Surrogate-model predictions

## wurtzite GaN in P63mc, P_Ga–Cr_i center
ML-predicted hybrid DFT (HSE06) results
binding energy (neutral defects, positive if bound): 1.65 eV

## m-HfO2, Nb_Hf–Re_Hf center
ML-estimated hybrid DFT (HSE06) results
binding energy (EF = Ev + Eg/2, positive if bound): -0.13 eV

## monoclinic Ga2O3, Fe_Ga–La_Ga center
surrogate hybrid DFT (HSE06) results
binding energy (Fermi level at the host's own trapped hole's level, positive if bound): 0.01 eV

## diamond cubic Si in Fd-3m, Cl_Si–Na_i center
estimated hybrid DFT (HSE06) results
binding energy ((Cl_Si–Na_i) (q = 0) formed from Cl_Si (q = 0) + Na_i (q = +1) + e⁻, positive if bound): 1.02 eV